Surrogate-model predictions for materials that may not exist (not calculations):

[ML-r2SCAN meta-GGA] C2H7BaO8P [P21/c], (110) surface plane: E_surf = 0.3 J m⁻²
[ML-HSE06 with spin–orbit coupling] interface of GaAs with In0.5Al0.5As0.5625P0.4375, pseudomorphic on In0.625Ga0.375P(001) (remark: this method failed a lab check): conduction band discontinuity ΔE_c (positive if higher in In0.5Al0.5As0.5625P0.4375) = 0.4 eV